Estimates for ideal, clean interfaces

Cmcm Hf3AlN(010)/Cmcm TaB(001) interface | ML-estimated r2SCAN+rVV10 | W_sep 5.64 J m-2
Fd-3m LaRu2(100)/P6_3/mmc Nb4AlC3(0001) interface | ML-estimated r2SCAN+rVV10 | W_sep 3.9 J m-2
Fd-3m Ti2C(100)/Fd-3m TiW(100) [bcc (100)] interface | ML-estimated r2SCAN+rVV10 | W_sep 4.91 J m-2
Pm-3m VIr3(110)/P-3m1 HfSe2(0001) interface | ML-estimated r2SCAN+rVV10 (remark: this method failed a lab check: work of separation) | W_sep 1.42 J m-2
I4_1md NbP(001)/P6_3/mmc Co(0001) interface | ML-estimated r2SCAN+rVV10 | W_sep 4.26 J m-2
CuZn(110) on SrMoO4(112) (scheelite structure) | ML-estimated r2SCAN+rVV10 (remark: this method failed a lab check: a work of adhesion's change between two substrates) | W_sep 0.62 J m-2
Fm-3m Tl2PtCl6(111)/R-3m GaGeTe(0001) interface | ML-estimated r2SCAN+rVV10 | W_sep 0.3 J m-2
P-6m2 LiPd(10-10) on P6/mmm ThIr5(10-10) | ML-estimated r2SCAN+rVV10 | W_sep 3.4 J m-2